Neural-network predictions for possibly hypothetical materials:

Task: estimate the ML-r²SCAN+U result for LiCoP₃O₉ [P2₁2₁2₁, orthorhombic].
Answer: effective mass of holes 19.9 m_0

Q: What does ML-r²SCAN+U give for LiMnNbO₄ [Cmcm, orthorhombic]?
A: The effective mass of holes is 5.2 m_0.

Task: estimate the ML-r²SCAN+rVV10 result for Cs₁₀Rb₂GeBr₁₃Cl₃ [P6₃/mmc, hexagonal].
Answer: effective mass of holes 7.7 m_0

Task: estimate the ML-r²SCAN+rVV10 result for Fr₆Co₃Te₂Se₄ [C2/m, monoclinic].
Answer: effective mass of holes 6.9 m_0

Task: estimate the ML-r²SCAN+rVV10 result for C₂₀H₂₈Cl₄PtO₁₄ [P1̄, triclinic].
Answer: effective mass of holes 13.0 m_0

Q: What does ML-r2SCAN give for TlMgCl₂F [I4/mcm, tetragonal]?
A: The effective mass of holes is 1.18 m_0.

Q: What does ML-r²SCAN+rVV10 give for Cs₃La₃EuY₂Se₁₀ [P1, triclinic]?
A: The effective mass of holes is 44 m_0.

Q: What does ML-r2SCAN give for Cs₂MoC₂O₄S₅ [P2₁3, cubic]?
A: The effective mass of holes is 26.8 m_0.

Task: estimate the ML-r2SCAN result for Cs₃Na₉Np₃V₇Se₂₂ [P1̄, triclinic].
Answer: effective mass of holes 8.6 m_0

Q: What does an ML model of a calculation of effective masses (r²SCAN on HSE06's structure, without spin-orbit coupling) give for PSe2 [C2/m]?
A: The average effective mass of holes is 0.38 m_0.

Task: estimate the ML-r²SCAN+U result for CaZnCo2F8 [P21/c].
Answer: effective mass of holes 33 m_0

Task: estimate the ML-r²SCAN+rVV10 result for C6H6CuIO4 [Cmcm].
Answer: effective mass of holes 3.4 m_0